InxAl1−xAs (x = 0.875)–In0.0625Al0.9375As0.75Sb0.25 heterointerface, coherently strained to (001)-oriented InP0.5625Sb0.4375 | ML-HSE06 with spin–orbit coupling (remark: this method failed a lab check) | ΔEc (In0.0625Al0.9375As0.75Sb0.25 relative to In0.875Al0.125As): 0.8 eV
In7Sn4Bi [C2/m] | ML-r²SCAN | plasma energy: 6.6 eV
bismuth cadmium selenide Bi2CdSe4 [P4/n], (001) surface plane | ML-r²SCAN | E_vac − E_VBM: 5.7 eV
intermetallic VCo3Zn2 [C2] | ML-r²SCAN | formation enthalpy: 0.0 eV per atom
barium copper arsenide BaCu8As4 [I4/m] | ML-r²SCAN | formation enthalpy: -0.2 eV per atom
monolayer GaS on ZrSiTe | ML-r2SCAN+rVV10 with HSE06 band edges (remark: this method failed a lab check) | barrier height ΦBn: 1.3 eV
In2O3-WO3-TeO2 glass (molar ratio 56.2:25:18.8) | ML-r2SCAN+rVV10 (remark: a learned potential made the glass) | formation energy: -1.8 eV per atom
Na6SnSb6Au7 [R3] | ML-r²SCAN | resistivity ρ at 300 K: 77 μΩ cm
Au(110)/monolayer GeSe junction | ML-r2SCAN+rVV10 with HSE06 band edges (remark: this method failed a lab check) | barrier height ΦBn: 0.9 eV
NiTeO2 [P1] | ML-r2SCAN+U | effective hole mass: 2.3 m_0
Sm2SrGe3O10 [P21/m] | ML-PBE0 (remark: without LO-TO splitting) | highest phonon wavenumber at q = 0 (without LO–TO splitting): 887 cm⁻¹
intermetallic Ta6Co [R-3] | ML-r2SCAN+rVV10 | G-modulus: 69 GPa
Ni5SbAs [P4/mmm] | ML-r²SCAN | estimated band gap: 0.0 eV
Li3Pd3Mg2 [P-62m], (10-10) surface | ML-RPBE | ΔE_H (RPBE): -0.3 eV
PtZnSeO6 [P-31c] | ML-r²SCAN | orientation-averaged linear expansion coefficient α(300 K): 8 ppm/K
intermetallic Ca2NiSn6 [Amm2] | ML-r²SCAN | plasma energy: 4.6 eV
vanadium(II) oxide [Pmmn] | ML-r2SCAN+U | orientation-averaged linear expansion coefficient α(300 K): 8 ppm/K
Al3SbAs2 [P-4m2] | ML-r2SCAN+rVV10 | formation enthalpy: -0.5 eV per atom
Pb(100)/monolayer MoTe2 junction | ML-r2SCAN+rVV10 | energy per unit area to separate the interface into unrelaxed slabs: 0.4 J/m2
intermetallic PdCu6Ag [P4/mmm], Ag_i diffusion, path: the easiest | ML-r2SCAN on a learned potential's paths | migration barrier: 0.2 eV
Y18P3N9O2F10 [P31m] | ML-r²SCAN | bulk modulus B: 116 GPa
Ga(010) on Sr-ended SrHfO3(101) (orthorhombic perovskite structure) | ML-r2SCAN+rVV10 with HSE06 band edges | barrier height ΦBn: 2.0 eV
Ba2In2O5 [I-42m] | ML-r²SCAN | conduction-band effective mass: 0.3 m_0
Bi2FeLi4SbO12 [Aea2] | ML-r2SCAN+U | formation enthalpy: -1.6 eV per atom